Estimated by a model fitted to DFT

HfPdSn(100) on a silicon triboride (100) substrate
functional: ML-predicted r²SCAN+rVV10
work per unit area to separate the interface into two free surfaces: 3.33 J m⁻²

AlTi₄N₃(0001) on a trititanium aluminide (0001) substrate
functional: ML-predicted r²SCAN+rVV10
work per unit area to separate the interface into two free surfaces: 5.08 J m⁻²